Machine-learning estimates, not calculations

Crystal; Method; Remark; Ideal work of separation [J/m2]
TaN(10-10) (P-6m2)/NbN(10-12) (P-6m2); surrogate r²SCAN+rVV10; -; 3.51
In(110) (I4/mmm)/Ir3Si(001) (I4/mcm); surrogate r²SCAN+rVV10; -; 3.28
W(100) (Im-3m)/TaON(100) (P2_1/c); surrogate r²SCAN+rVV10; this method failed a lab check: work of separation; 2.89
BaTe(100) (Fm-3m)/Na3OCl(100) (Pm-3m); surrogate r²SCAN+rVV10; -; 0.51
Cr3C2(100) (Pnma)/ZnGeAs2(110) (I-42d); surrogate r²SCAN+rVV10; this method failed a lab check: work of separation; 2.56
NdGaO3(001) (Pnma)/TiPtSn(110) (F-43m); surrogate r²SCAN+rVV10; -; 2.05
IrGe(001) (Pnma)/TiSb2(101) (I4/mcm); surrogate r²SCAN+rVV10; -; 1.98
BaPd(010) (Cmcm)/AlTaO4(010) (Pbcn); surrogate r²SCAN+rVV10; this method failed a lab check: work of separation; 1.34